Estimates, from a fitted model

# ML-estimated static dielectric constant ε(0)
Ca4ErLa3O10: 23.9
Co2TeO4: 11.0
Tb3As3O14: 9.6
Ba2Tb0.92Eu0.08NbCe0.018O6.04: 43.0
Ca3TiRuS7: 19.0
Sr3Pr2Tm4O12 (Pna21): 20.0
GdTaGeO6: 21.7
Zr3Pt0.05Sn0.95O8: 23.6
Na2SrTa2O7: 38.5
Sr4LaB3S10: 10.9
ZrTa2ZnO8: 25.7
Zn3Co2P8O25: 6.8
BaBrCl (Pnma): 8.3
Rb3LiGePtO6: 7.5
RbFe(WO4)2: 9.6
K3YSi2O7: 8.2